# Neural-network predictions for materials that may not exist (not first-principles results)

Formula & Theory & Electron barrier [eV] \\
\hline
Sc(0001)/CaF$_2$(111) stack & ML-r²SCAN+rVV10 with HSE06 band edges & 1.99 \\
Cd(0001)/BAs(110) stack & ML-r²SCAN+rVV10 with HSE06 band edges & 1.46 \\
La(001)/baddeleyite-structured ZrO$_2$(111) stack & ML-r²SCAN+rVV10 with HSE06 band edges & 0.68 \\
Cu(111)/B$_2$O$_3$(01$\bar{1}$1) stack & ML-r²SCAN+rVV10 with HSE06 band edges & 3.23 \\
Pb(001)/YF$_3$(010) stack & ML-r²SCAN+rVV10 with HSE06 band edges & 3.46 \\
Pt(111) on MgO(110) (rock salt structure) & ML-r²SCAN+rVV10 with HSE06 band edges & 3.63 \\
Re(0001) on Ta3N5(110) (pseudobrookite structure) & ML-r²SCAN+rVV10 with HSE06 band edges & 0.42 \\
Pt3Sn(111) on La-ended La2SiO5(010) (X1 oxyorthosilicate structure) & ML-r²SCAN+rVV10 with HSE06 band edges & 3.12 \\
Ir(111)/AlF$_3$(10$\bar{1}$0) stack & ML-r²SCAN+rVV10 with HSE06 band edges & 3.09 \\
Ti(0001)/Mg-terminated KMgF$_3$(001) stack & ML-r²SCAN+rVV10 with HSE06 band edges & 3.09 \\
Zn(0001)/LaOCl(001) stack & ML-r²SCAN+rVV10 with HSE06 band edges & 1.71 \\
Ru(0001)/BiOCl(001) stack & ML-r²SCAN+rVV10 with HSE06 band edges & -0.06 \\
Ti(0001)/Sc$_2$O$_3$(110) stack & ML-r²SCAN+rVV10 with HSE06 band edges & 1.14 \\
Sn(100) on PbF2(111) (fluorite structure) & ML-r²SCAN+rVV10 with HSE06 band edges & 2.12 \\
Al(111)/YVO$_4$(100) stack & ML-r²SCAN+rVV10 with HSE06 band edges & 0.24 \\
Rh(001)/MgAl$_2$O$_4$(001) stack & ML-r²SCAN+rVV10 with HSE06 band edges & 3.58 \\
Rh(111)/SnO$_2$(100) stack & ML-r²SCAN+rVV10 with HSE06 band edges & 0.20 \\
Fe(110)/bixbyite-structured In$_2$O$_3$(110) stack & ML-r²SCAN+rVV10 with HSE06 band edges & -0.45 \\
AgMg(110) on Si-ended La2SiO5(010) (X1 oxyorthosilicate structure) & ML-r²SCAN+rVV10 with HSE06 band edges & 1.60 \\
Cu$_3$Au(111)/MgF$_2$(110) stack & ML-r²SCAN+rVV10 with HSE06 band edges & 3.07 \\
Cu3Au(111) on BaWO4(101) (scheelite structure) & ML-r²SCAN+rVV10 with HSE06 band edges & 3.02 \\
Sb(0001)/CaTiO$_3$(100) stack & ML-r²SCAN+rVV10 with HSE06 band edges & 0.65 \\
In(101)/YOF(0001) stack & ML-r²SCAN+rVV10 with HSE06 band edges & 2.67 \\
Ni(111)/KBr(110) stack & ML-r²SCAN+rVV10 with HSE06 band edges & 2.10 \\
Cu(111) on Li2CO3(001) (zabuyelite structure) & ML-r²SCAN+rVV10 with HSE06 band edges & 4.13 \\
Bi(0001) on CaF2(110) (fluorite structure) & ML-r²SCAN+rVV10 with HSE06 band edges & 4.99 \\
Ga(010) on Ta3N5(110) (pseudobrookite structure) & ML-r²SCAN+rVV10 with HSE06 band edges & 0.27 \\
Al(001)/Zr-terminated SrZrO$_3$(010) stack & ML-r²SCAN+rVV10 with HSE06 band edges & 1.26 \\
Bi(0001)/ZnAl$_2$O$_4$(001) stack & ML-r²SCAN+rVV10 with HSE06 band edges & 2.68 \\
Os(0001)/TiO2-terminated BaTiO$_3$(001) stack & ML-r²SCAN+rVV10 with HSE06 band edges & 0.19 \\
Pb(001) on CaMoO4(001) (scheelite structure) & ML-r²SCAN+rVV10 with HSE06 band edges & 0.51 \\
Ag(001)/CaWO$_4$(001) stack & ML-r²SCAN+rVV10 with HSE06 band edges & 0.98 \\